However they are worded, all statements below give machine-learned estimates of the named method's results, not calculations or measurements. Some random noise has been added.

Method: ML-estimated r2SCAN; property: segregation energy (energy change on moving the dopant from inside the semiconductor to its most stable interface site); structure: the Ta_i defect at the junction of a-Ga0.9Al0.1O1.5 and Si(100) (remark: an idealized interface; a learned potential made the glass); value: -3.83 eV.
Note that the ML-estimated r2SCAN dopant segregation energy (positive if the dopant prefers the semiconductor interior to every interface site) for an interface between a-Ho0.7Si0.3O1.41N0.16 and Ge(100) containing an interstitial Cr atom (remark: an idealized interface; a learned potential made the glass) is -4.96 eV.
With the ML-estimated r2SCAN functional, the best-site segregation energy (interface minus semiconductor interior) for an interstitial W atom where WGe2 meets Si(110) (remark: an idealized interface) works out to -1.7 eV.
Within the ML-estimated r2SCAN approximation, the energy of segregation (dopant at the optimal interface site minus dopant in the semiconductor) for Al at an interstitial site located at the Si(100)/CaGe boundary (remark: an idealized interface) takes the value about -1.1 eV.
Turning to an extra Ti atom between lattice sites at an interface site in the La2Ni3/Si(110) stack (remark: an idealized interface), the ML-estimated r2SCAN bulk-to-interface segregation energy amounts to -2.0 eV.
ML-estimated r2SCAN puts the segregation energy for In substituting for Si at the boundary between SiGe(100) and a film of a-Hf0.7Al0.3O1.59N0.18 (remark: an idealized interface; a learned potential made the glass) at -0.07 eV.
Checked the ML-estimated r2SCAN interface segregation energy (lowest-energy interface site minus semiconductor bulk site) for Cr at an interstitial site at the interface that SiGe(110) forms with Nb3Au2 (remark: an idealized interface) and got -3.50 eV.
With ML-estimated r2SCAN, the interface segregation energy (lowest-energy interface site minus semiconductor bulk site) for a single Ag interstitial at the interface of Si(100) with an overlayer of a-Y2O3 (remark: an idealized interface; a learned potential made the glass) is -1.2 eV.
Note that the ML-estimated r2SCAN segregation energy (best interface site versus semiconductor bulk, negative values favour pile-up) for B at a site normally held by Si at the interface between V and SiGe(110) (remark: an idealized interface) is -1.06 eV.
Property: dopant segregation energy; system: an interface between Li (bcc) and Ge(110) containing Be on the Ge sublattice (remark: an idealized interface); ML-estimated r2SCAN value: about -1.29 eV.
